Properties predicted by machine learning for possibly hypothetical materials (not first-principles results)

| Formula | Space group | Theory | Imaginary part of the relative permittivity at 633 nm |
|---|---|---|---|
| CaIn₂Ga₆ | P4/mmm, no. 123 | ML-r²SCAN | 31.2 |